Estimated by a model fitted to DFT

| Crystal | System | Functional | Remark | -2/-3 ionization level above the VBM [eV] |
|---|---|---|---|---|
| monoclinic HfO2 | Ca_Hf-Mo_Hf complex | ML-predicted HSE06 | shallow levels aren't counted | 5.07 |